Estimated by a model fitted to DFT

At the ML-estimated HSE06 level, the Lu_Si-Sn_Si complex in β-Si3N4 (P63/m) (remark: shallow levels aren't counted) shows a position of the -1/-2 level above the VBM of 5.4 eV. According to estimated HSE06, Te on the P site beside In replacing a P atom in zinc-blende InP has a binding energy (positive if they attract) (In_P(+1) + Te_P(+1) → In_P–Te_P(+2)) of -0.17 eV. According to ML-HSE06, a nearest-neighbor pair of magnesium on the hafnium site and cadmium in place of one hafnium atom in monoclinic HfO2 (remark: shallow levels aren't counted) has a transition level above valence band (+1/0) of 0.49 eV. According to ML-HSE06, the Be_Mo substitutional defect in the first coordination shell of a vacancy on the S sublattice in 2H-MoS2 (P63/mmc) (remark: shallow levels aren't counted) has an energy of the 0/-1 transition below the conduction band bottom of 0.87 eV.